Output of a DFT surrogate.

Crystal & Theory & Remark & Result \\
\hline
cubic Rb$_2$PbCl$_6$(111)/hexagonal Nb$_3$Te$_4$(11-20) junction & ML-r²SCAN+rVV10 & this method failed a lab check & ideal work of separation 0.86 J m-2 \\
In0.5625Al0.4375As0.875Sb0.125/In0.0625Al0.9375As0.5625Sb0.4375 on GaSb(001) & ML-HSE06+SOC & this method failed a lab check & valence band offset (In$_{0.5625}$Al$_{0.4375}$As$_{0.875}$Sb$_{0.125}$ relative to In$_{0.0625}$Al$_{0.9375}$As$_{0.5625}$Sb$_{0.4375}$) -0.03 eV \\